Machine-learning estimates, not calculations

{"compound": "film of CuZn (110) on ζ-Fe2N-structured V2C (110)", "method": "ML-predicted r²SCAN+rVV10", "remark": "this method has passed no lab check, and failed one on pairs that react", "reversible work per unit area to separate the interface into two free surfaces [J/m²]": 3.28}
{"compound": "Pn-3m SiC2N4(100) on F-43m Li2AgSb(100)", "method": "ML-predicted r²SCAN+rVV10", "work per unit area to separate the interface into two free surfaces [J/m²]": 1.49}